Estimated by a model fitted to DFT

When Hf migration by the vacancy mechanism in NiSi (space group Pnma) (orthorhombic, on Si's site, paired with a vacancy of Si) is calculated with ML-predicted r2SCAN, the activation energy for migration is 1.86 eV.
We ran ML-predicted HSE06 on Mn on the Ga site next to a Cl atom at an interstitial site in wurtzite GaN (remark: shallow levels aren't counted) and found that its ε(0/-1) measured down from the conduction band edge is 0.5 eV.
We ran surrogate HSE06 on the La_Ga-P_Sb pair in cubic GaSb and found that its binding energy (Fermi level at mid-gap) is 0.41 eV.
We ran surrogate HSE06 on the first-neighbour pair formed by Co at an interstitial site and a single Sc atom replacing La in rhombohedral LaAlO3 (space group R-3c) and found that its pair binding energy (Sc_La(0) + Co_i(+2) → Sc_La–Co_i(+2)) is 0.56 eV.
We ran surrogate HSE06 on substitutional Cu on the In sublattice paired with substitutional S on the O sublattice in bixbyite In2O3 (remark: shallow levels aren't counted) and found that its E_C − ε(+2/0) is 0.82 eV.
When the nearest-neighbour pair of Ga on the Te sublattice and interstitial O in zinc-blende CdTe is calculated with ML-estimated HSE06, the binding energy (positive if they attract) (Fermi level at the conduction band's bottom) is 0.39 eV.
We ran ML-HSE06 on one Na atom in an interstitial position as a nearest neighbour of Ag occupying one Ge site in diamond-cubic Ge (space group Fd-3m) and found that its fixed-charge binding energy (q = -1) is 0.79 eV.
When Li on the Si sublattice and P occupying one Si site side by side in quartz (SiO2) (space group P3221) is calculated with surrogate HSE06, the binding energy (positive if they attract) (Li_Si(0) + P_Si(+1) → Li_Si–P_Si(+1)) is 1.31 eV.
We ran ML-predicted HSE06 on silicon substituting for gallium paired with a vanadium interstitial in GaAs (remark: shallow levels aren't counted) and found that its (+2/+1) defect level below the bottom of the conduction band is 0.59 eV.
When Te(Se) diffusing via V(Se) with charge +1 in zinc-blende ZnSe is calculated with surrogate HSE06, the migration energy is 2.07 eV.
We ran ML-estimated HSE06 on the F_N-Re_B complex in h-BN and found that its binding energy (positive if they attract) (F_N(0) + Re_B(+1) → F_N–Re_B(+1)) is 2.8 eV.
We ran ML-predicted HSE06 on interstitial H paired with an extra, interstitial Mn atom in diamond cubic Si (space group Fd-3m) (remark: shallow levels aren't counted) and found that its position of the +1/0 level above the VBM is 0.67 eV.